Estimated by a model fitted to DFT

[estimated r2SCAN+rVV10] hexagonal AgAlO2(10-10) covered by cubic V(110) (remark: this method failed a lab check: work of separation): work of separation = 3.61 J/m2
[estimated r2SCAN+rVV10] hexagonal Hf2S(10-10) covered by cubic NbC(100): work of separation = 2.14 J/m2